Estimates from a network trained on simulations for materials that may not exist (not first-principles results)

tetragonal BaFe$_2$Se$_4$ (space group I4/m), (110) facet; ML-r²SCAN+rVV10; E$_{surf}$ 0.42 J/m²
Hf3As (space group P42/n), (001) surface; ML-r²SCAN+rVV10; E$_{surf}$ 2.15 J/m²